# A fitted model's guesses for real and hypothetical materials

With ML-r2SCAN+rVV10 with HSE06 band edges, we obtain for a Na antisite on the Cs site in Cs6Na3AlSb4 (P63/mmc) (optimal growth conditions for forming the defect) (remark: further charges may be stable) an E_form at the VBM (q = +2) of 0.9 eV.
Calculations on a Zn antisite on the Te site in Zn3CaTe4 (P-43m) (optimal growth conditions for forming the defect) with ML-r2SCAN with HSE06 band edges (remark: further charges may be stable) yield an E_form at the VBM (q = +2) of 0.4 eV.
With ML-r2SCAN+rVV10 with HSE06 band edges, we obtain for an Al vacancy defect in Ga3AlSb4 (P-43m) (optimal growth conditions for forming the defect) (remark: further charges may be stable) an E_form at the VBM (q = +2) of 2.9 eV.
With ML-r2SCAN with HSE06 band edges, we obtain for O-site Pd in MgSeO4 (Cmcm) (optimal growth conditions for forming the defect) (remark: further charges may be stable) an E_form at the VBM (q = +2) of -0.8 eV.
Calculations on O-site N in PbFCl-type NdOCl (optimal growth conditions for forming the defect) with ML-r2SCAN with HSE06 band edges (remark: further charges may be stable) yield an E_form at the VBM (q = +2) of -2.0 eV.
Calculations on Se on Cl's site in LaCl3 (P63/m) (in the growth that favours it most) with ML-r2SCAN+rVV10 with HSE06 band edges (remark: further charges may be stable) yield an E_form at the VBM (q = +2) of -1.9 eV.
With ML-r2SCAN+rVV10 with HSE06 band edges, we obtain for an In antisite on the Fe site in FeIn2SiSe6 (P63/mcm) (optimal growth conditions for forming the defect) (remark: further charges may be stable) an E_form at the VBM (q = +2) of -0.3 eV.
Calculations on Ge-site Ni in wurtz-stannite Ag2CdGeS4 (optimal growth conditions for forming the defect) with ML-r2SCAN with HSE06 band edges (remark: further charges may be stable) yield an E_form at the VBM (q = +2) of 1.6 eV.
With ML-r2SCAN with HSE06 band edges, we obtain for O-site N in Ruddlesden–Popper Ba3Zr2O7 (optimal growth conditions for forming the defect) (remark: further charges may be stable) an E_form at the VBM (q = +2) of -1.3 eV.
With ML-r2SCAN+rVV10 with HSE06 band edges, we obtain for Mn on Zn's site in Ag4ZnP12 (P21) (in the growth that favours it most) (remark: further charges may be stable) an E_form at the VBM (q = +2) of 0.6 eV.
With ML-r2SCAN+rVV10 with HSE06 band edges, we obtain for interstitial Zn in ZnS (P63mc) (in the growth that favours it most) (remark: further charges may be stable) an E_form at the VBM (q = +2) of -1.2 eV.
Calculations on a N self-interstitial in Ba3Ga2N4 (C2/c) (optimal growth conditions for forming the defect) with ML-r2SCAN+rVV10 with HSE06 band edges (remark: further charges may be stable) yield an E_form at the VBM (q = +2) of 0.8 eV.
Calculations on K-site Mn in K4SnSe4 (P-43n) (optimal growth conditions for forming the defect) with ML-r2SCAN+rVV10 with HSE06 band edges (remark: further charges may be stable) yield an E_form at the VBM (q = +2) of -0.8 eV.
With ML-r2SCAN+rVV10 with HSE06 band edges, we obtain for a Bi vacancy defect in Bi2Se2Te (Pnma) (optimal growth conditions for forming the defect) (remark: further charges may be stable) an E_form at the VBM (q = +2) of 0.7 eV.
With ML-r2SCAN+rVV10 with HSE06 band edges, we obtain for a La vacancy defect in LaGa3O6 (Pnma) (optimal growth conditions for forming the defect) (remark: further charges may be stable) an E_form at the VBM (q = +2) of 3.5 eV.
With ML-r2SCAN with HSE06 band edges, we obtain for Si on V's site in V2O5 (Cc) (in the growth that favours it most) (remark: further charges may be stable) an E_form at the VBM (q = +2) of 0.3 eV.
Calculations on a Te vacancy defect in MgCd3Te4 (P-43m) (optimal growth conditions for forming the defect) with ML-r2SCAN+rVV10 with HSE06 band edges (remark: further charges may be stable) yield an E_form at the VBM (q = +2) of 0.1 eV.
Calculations on Y on B's site in Y4B2O9 (P21/c) (in the growth that favours it most) with ML-r2SCAN with HSE06 band edges (remark: further charges may be stable) yield an E_form at the VBM (q = +2) of 0.4 eV.
Calculations on Sn-site Al in Rb2U2SnTe6 (C2/m) (optimal growth conditions for forming the defect) with ML-r2SCAN+rVV10 with HSE06 band edges (remark: further charges may be stable) yield an E_form at the VBM (q = +2) of 0.3 eV.
With ML-r2SCAN with HSE06 band edges, we obtain for Zr-site Mn in ZrSiO4 (I41/a) (optimal growth conditions for forming the defect) (remark: further charges may be stable) an E_form at the VBM (q = +2) of 1.7 eV.
With ML-r2SCAN+rVV10 with HSE06 band edges, we obtain for Sb-site Ag in Sb2S3 (C2/m) (optimal growth conditions for forming the defect) (remark: further charges may be stable) an E_form at the VBM (q = +2) of 0.8 eV.
Calculations on a Te vacancy defect in Ca2MgTeO6 (P-1) (optimal growth conditions for forming the defect) with ML-r2SCAN with HSE06 band edges (remark: further charges may be stable) yield an E_form at the VBM (q = +2) of 4.4 eV.
Calculations on a Ge antisite on the Ni site in NiGeO3 (R-3) (optimal growth conditions for forming the defect) with ML-r2SCAN with HSE06 band edges (remark: further charges may be stable) yield an E_form at the VBM (q = +2) of -4.1 eV.
With ML-r2SCAN with HSE06 band edges, we obtain for Nb-site Ag in BaNb2O6 (Pbam) (optimal growth conditions for forming the defect) (remark: further charges may be stable) an E_form at the VBM (q = +2) of 2.4 eV.